This document contains no calculations or measurements, only machine-learned estimates of what each named method would give. Some random noise has been added.

The surrogate r2SCAN result for the segregation energy per dopant atom of a single Zr interstitial at the Si(110) face beneath a layer of BaGe6 (relaxed from COD 4341768) (remark: an idealized interface) is about -1.1 eV.
This section concerns a vacant site bordered by two Ge and two Mg in substitutional positions in silicon (remark: all defects neutral), whose overall binding energy in surrogate HSE06 is 5.35 eV.
The pair binding energy (energy of the isolated neutral defects minus that of the neutral pair) that surrogate HSE06 assigns to the 1NN complex of the Pt_Si substitutional defect with Cu at a site normally held by Si in 3C-SiC is 1.2 eV.
For the neutral complex binding energy for substitutional N on the Si site paired with C at an interstitial site at nearest-neighbour distance in SiGe, ordered as zinc blende (the real alloy is random), the surrogate HSE06 value is about 2.64 eV.
If surrogate r2SCAN is used for the As-on-Si substitution where Ni3B (relaxed from COD 8102955) meets Si(110) (remark: an idealized interface), the resulting solute segregation energy (energy with the dopant at its preferred interface site less that with it in the semiconductor) is about -0.58 eV.
At the surrogate r2SCAN+rVV10 level, the relaxed work of separation (cost per unit area of detaching the film, with the impurity on the more favourable face) for the interface between TiAl(101) and IrO2(100) (rutile structure) containing an amount of F equivalent to 0.20 ML (remark: this method has passed no lab check, and failed one on pairs that react) is about 5.0 J/m².
For the Pd(001)/TaN-ended tungsten carbide-type TaN(10-11) interface after the addition of B at a coverage of 0.83 ML (remark: not checked against measurements), surrogate r2SCAN gives the relaxed work of separation as 2.50 J/m².
